| formula | space group | functional | remark | result |
|---|---|---|---|---|
| junction between LaGaO3 and AgTaO3, pseudomorphic on BiGaO3(001) | - | an ML model of a dielectric-dependent hybrid+SOC | this method failed a lab check | electron barrier from the first layer into the second -1.83 eV |
| CuInAsO5 | No. 84 | ML-r2SCAN meta-GGA | - | hole mass 8.7 m_e |